A machine-learned model estimated all of the following values to approximate the stated functional; they are not calculations or measurements. Some random noise has been added.

Modelling the CuAu(101)/TiSi2(111) (C54 structure) junction incorporating 7.4e14 atoms/cm² of Mg (remark: not checked against measurements) with estimated r2SCAN, one finds that the relaxed separation energy per unit area is 1.54 J/m2.
Q: What is the estimated HSE06 binding energy for Be at a site normally held by Ge adjacent to an extra Fe atom between lattice sites in Ge (remark: all defects neutral)? A: about 2.0 eV.
The predicted pair binding strength (energy by which the neutral pair lies below its separate neutral constituents) for a pair of adjacent defects in SiGe (F-43m) comprising the Pd interstitial and the Ta_Si substitutional defect, using estimated HSE06, is 1.3 eV.
The estimated r2SCAN prediction for the interface segregation energy (lowest-energy interface site minus semiconductor bulk site) of interstitial Cu at the Si(001) face beneath a layer of amorphous Sc0.6La0.4O1.5 (remark: an idealized interface; a learned potential made the glass) is -0.4 eV.
The estimated HSE06 value of the pairing energy (isolated neutral defects minus neutral pair, positive if bound) for a single vanadium atom replacing Al adjacent to one Zn atom in an interstitial position in wurtzite AlN is about 0.9 eV.
Checked the estimated HSE06 binding energy for a defect pair in silicon with one Be atom in place of a host Si atom next to the Mg-on-Si substitution (remark: all defects neutral) and got 1.75 eV.
The table lists the estimated r2SCAN bulk-to-interface segregation energy for Zn at a site normally held by Si where Ca meets Si(001) (remark: an idealized interface) as -2.16 eV.
According to estimated HSE06, the attachment energy (one extra neutral interstitial joining a neutral cluster, positive if bound) for the Cu interstitial attached to the vacancy-dopant cluster S3V in silicon equals about 2.27 eV.
For the relaxed work of adhesion for the Pb(001)/NiSi(111) (MnP structure) interface with O at a dose of 9.7e14 cm^-2 (remark: not checked against measurements), the estimated r2SCAN value is 0.2 J/m2.
For the best-site segregation energy (interface minus semiconductor interior) for the Ru interstitial at the Pt3In/Si(001) interface (remark: an idealized interface), the estimated r2SCAN value is about -1.3 eV.
Density functional theory with estimated HSE06 puts the pair dissociation energy (energy needed to split the neutral pair into isolated neutral defects) for Se substituting for O and an extra Co atom between lattice sites in adjacent positions in the ZnO lattice at about 0.7 eV.
The estimated HSE06 number for the capture energy (drop in energy on adding one neutral interstitial to the neutral cluster) of one O atom in an interstitial position added to the vacancy-centred Al2V cluster in Si is 2.8 eV.
The table lists the estimated HSE06 pair dissociation energy (energy needed to split the neutral pair into isolated neutral defects) for one Pt atom in an interstitial position in the first coordination shell of Cl at an interstitial site in GeO2 (P42/mnm) as 3.1 eV.
The estimated HSE06 functional places the pair binding energy (energy of the isolated neutral defects minus that of the neutral pair) for the Mg_Cd substitutional defect and the O_i defect in adjacent positions in the zinc-blende CdTe lattice at 1.1 eV.
As for an interface holding 5.6 atoms of B per square nanometre between Ag(001) and HfC(001) (rock salt structure) (remark: this method has passed no lab check, and failed one on pairs that react), the relaxed separation work with estimated r2SCAN+rVV10 comes out at 2.3 J/m².
If estimated r2SCAN+rVV10 is used for a film of CuZn(110) on TaN(001) (rock salt structure) with 12.1 S atoms per square nanometre at the interface (remark: this method has passed no lab check, and failed one on pairs that react), the resulting relaxed adhesion energy (work per area to split the interface, minimized over which surface keeps the impurity) is 1.05 J/m².
For a system consisting of the Nb(110)/rock salt-type TiN(001) boundary decorated with Ti at a coverage of 0.17 ML (remark: this method has passed no lab check, and failed one on pairs that react), the estimated r2SCAN+rVV10 work of separation after relaxation is about 2.9 J/m2.
